ML-r2SCAN+rVV10 gives CaO(100)/LiB₃O₅(210) a shortest interatomic distance across the interface of 1.4 Å.
ML-r2SCAN+rVV10 gives Ni₃S₂(011̄2)/AgAuF₄(110) a shortest interatomic distance across the interface of 1.9 Å.